Rough figures, taken from calculations and perturbed at random

bixbyite Y2O3, Ca_Y–V_Y pair in charge state -4 by approximate r2SCAN (remark: The guest and the vacancy have formal charges of one sign, so they may repel, and be kept together only by the definition) -> diffusion barrier (in all three dimensions) 2.46 eV
SnO2, H in interstitial configuration in charge state +1, rutile by approximate r2SCAN -> activation energy for migration (along [0 0 1]) 0.41 eV